amorphous HfO₁.₇₁N₀.₁₉ deposited on InGaAs₂ by ML-r2SCAN with hybrid band edges (remark: a learned potential made the glass; this method failed a lab check) → conduction band offset (CBO, Hf₁O₁.₇₁N₀.₁₉ relative to InGaAs₂) 2.64 eV
amorphous Ti₀.₈B₀.₂O₁.₉ deposited on GaP by ML-r2SCAN with hybrid band edges (remark: a learned potential made the glass; this method failed a lab check) → conduction band offset (CBO, Ti₀.₈B₀.₂O₁.₉ relative to GaP) 0.23 eV
amorphous Dy0.8Hf0.2O1.6 on Ge by ML-r2SCAN with hybrid band edges (remark: a learned potential made the glass; this method failed a lab check; 4f levels left out) → conduction band offset (CBO, Dy₀.₈Hf₀.₂O₁.₆ relative to Ge) 2.57 eV
amorphous La0.8Hf0.2O1.6 on AlGaAs2 by ML-r2SCAN with hybrid band edges (remark: a learned potential made the glass; this method failed a lab check) → conduction band offset (CBO, La₀.₈Hf₀.₂O₁.₆ relative to AlGaAs₂) 1.37 eV
amorphous Hf₀.₈Nb₀.₂O₂.₁ deposited on 1L-MoS₂ by ML-r2SCAN with hybrid band edges (remark: a learned potential made the glass; this method failed a lab check) → conduction band offset (CBO, Hf₀.₈Nb₀.₂O₂.₁ relative to MoS₂) 1.57 eV
amorphous Zr₀.₇Ta₀.₃O₂.₁₅ deposited on GaN by ML-r2SCAN with hybrid band edges (remark: a learned potential made the glass; this method failed a lab check) → conduction band offset (CBO, Zr₀.₇Ta₀.₃O₂.₁₅ relative to GaN) 1.31 eV
amorphous Sn0.7Hf0.3O1.71N0.19 on AlGaAs2 by ML-r2SCAN with hybrid band edges (remark: a learned potential made the glass; this method failed a lab check) → conduction band offset (CBO, Sn₀.₇Hf₀.₃O₁.₇₁N₀.₁₉ relative to AlGaAs₂) -0.93 eV
amorphous Zn0.7Hf0.3O1.3 on monolayer WS2 by ML-r2SCAN with hybrid band edges (remark: a learned potential made the glass; this method failed a lab check) → conduction band offset (CBO, Zn₀.₇Hf₀.₃O₁.₃ relative to WS₂) 0.96 eV
amorphous B0.5Ti0.5O1.5N0.17 on GaN by ML-r2SCAN with hybrid band edges (remark: a learned potential made the glass; this method failed a lab check) → conduction band offset (CBO, B₀.₅Ti₀.₅O₁.₅N₀.₁₇ relative to GaN) 1.21 eV
amorphous Si₀.₈B₀.₂O₁.₆₃N₀.₁₈ deposited on 1L-WS₂ by ML-r2SCAN with hybrid band edges (remark: a learned potential made the glass; this method failed a lab check) → conduction band offset (CBO, Si₀.₈B₀.₂O₁.₆₃N₀.₁₈ relative to WS₂) 2.82 eV
amorphous PYO₄ deposited on 1L-MoS₂ by ML-r2SCAN with hybrid band edges (remark: a learned potential made the glass; this method failed a lab check) → conduction band offset (CBO, PYO₄ relative to MoS₂) 3.33 eV
amorphous Ti₀.₉Be₀.₁O₁.₉ deposited on 4H-SiC by ML-r2SCAN with hybrid band edges (remark: a learned potential made the glass; this method failed a lab check) → conduction band offset (CBO, Ti₀.₉Be₀.₁O₁.₉ relative to 4H-SiC) -0.40 eV
amorphous LaO₀.₉₁N₀.₃₉ deposited on GaN by ML-r2SCAN with hybrid band edges (remark: a learned potential made the glass; this method failed a lab check) → conduction band offset (CBO, La₁O₀.₉₁N₀.₃₉ relative to GaN) 0.48 eV
amorphous Si₀.₇Nb₀.₃O₁.₈₄N₀.₂ deposited on 1L-WSe₂ by ML-r2SCAN with hybrid band edges (remark: a learned potential made the glass; this method failed a lab check) → conduction band offset (CBO, Si₀.₇Nb₀.₃O₁.₈₄N₀.₂ relative to WSe₂) 0.42 eV
amorphous Zr0.6Y0.4O1.8 on SiGe3 by ML-r2SCAN with hybrid band edges (remark: a learned potential made the glass; this method failed a lab check) → conduction band offset (CBO, Zr₀.₆Y₀.₄O₁.₈ relative to SiGe₃) 2.07 eV
amorphous Si₀.₇Al₀.₃O₁.₅₉N₀.₁₈ deposited on 4H-SiC by ML-r2SCAN with hybrid band edges (remark: a learned potential made the glass; this method failed a lab check) → conduction band offset (CBO, Si₀.₇Al₀.₃O₁.₅₉N₀.₁₈ relative to 4H-SiC) 2.25 eV